Surrogate-model predictions

Formula; Theory; Remark; Ideal work of separation [J m⁻²]
Fm-3m Ni(111) on Pm-3m BaSnO3(100); estimated r²SCAN+rVV10; this method failed a lab check: work of separation; 1.88
Rb₂S₅ (001) [P2₁2₁2₁] grown on RuSb₂ (101) [Pnnm]; estimated r²SCAN+rVV10; -; 0.93
Au (111) [Fm-3m] grown on NbAs₂ (001) [C2/m]; estimated r²SCAN+rVV10; -; 2.39
TaN (11-20) [P-62m] grown on Co (111) [Fm-3m]; estimated r²SCAN+rVV10; -; 2.97
Li (110) [Im-3m] grown on ZnS (110) [F-43m]; estimated r²SCAN+rVV10; this method failed a lab check: work of separation; 1.18
GdScO₃ (100) [Pnma] grown on TiO₂ (101) [P4₂/mnm]; estimated r²SCAN+rVV10; -; 1.61
Cr₂AlC (10-10) [P6₃/mmc] grown on Sn (110) [I4₁/amd]; estimated r²SCAN+rVV10; -; 1.72
Re (0001) [P6₃/mmc] grown on Lu₂Si₂O₇ (110) [C2/m]; estimated r²SCAN+rVV10; this method failed a lab check: work of separation; 1.16
TiC (100) [Fm-3m] grown on ZnIn₂Te₄ (001) [I-4]; estimated r²SCAN+rVV10; this method failed a lab check: work of separation; 0.9
NbPd₃ (112) [I4/mmm] grown on LaAlO₃ (11-20) [R-3c]; estimated r²SCAN+rVV10; this method failed a lab check: work of separation; 1.66
Mo₂C (101) [Pbcn] grown on HfB₂ (10-11) [P6/mmm]; estimated r²SCAN+rVV10; -; 4.31
Pm-3n Nb3Sn(111) on P-3m1 SnS2(0001); estimated r²SCAN+rVV10; this method failed a lab check: work of separation; 3.42